crystal, functional, remark, energy of formation ΔEf [eV atom⁻¹]
chromium-aluminum glass (74 at.% Cr and 26 at.% Al), ML-r²SCAN, a learned potential made the glass, 0.27